Values estimated by a neural network (not first-principles results):

At the ML-HSE06 level, the (100) surface of HgCd2S3 (Cmc21) (from the bulk band edges) shows an ionization potential (IP) of 6.45 eV.
According to ML-r2SCAN on a learned potential's paths, N vacancy diffusion in Ge3VN4 (P63/mmc, no. 194) (path: the easiest) has a migration energy ΔEm of 1.71 eV.
According to ML-r2SCAN, KLuMgTe3 (P-3c1, no. 165) has an electronic dielectric permittivity εel (r2SCAN meta-GGA) of 5.99.
According to ML-r2SCAN+rVV10, amorphous germanium-sulfur (9 at.% Ge and 91 at.% S) (remark: a learned potential made the glass) has an E of 10.6 GPa.
At the ML-r2SCAN with HSE06 band edges level, a Sm dopant on a Bi site in orthorhombic bismuth metasilicate (Cmc21, no. 36) (under the most favorable growth conditions for the defect) (remark: further charges may be stable) shows a formation energy for EF in the middle of the band gap of 0.38 eV.
At the ML-r2SCAN+rVV10 with HSE06 band edges level, orthorhombic NiSi(001) on an orthorhombic FeP2(001) substrate (remark: this method failed a lab check) shows a φBn of 0.78 eV.
According to ML-HSE06, HfAsSe (Immm, no. 71) has a predicted band gap of 0.00 eV.
According to an ML model of a dielectric-dependent hybrid+SOC, a β-Al0.5In0.5GaO3/β-Al1.25In0.5Ga0.25O3 heterostructure on β-Ga2O3(010) (remark: this method failed a lab check) has a valence band offset of the first layer with respect to the second layer of 0.35 eV.